ML-r²SCAN+rVV10 gives PaHSe2 (R3m) a hole effective mass mp* of 1.15 m_0. ML-RPBE predicts that a (10-12)-oriented surface of Zr12SiSbW2C12 (P63/mmc) has a RPBE Ead(CO) of -1.89 eV.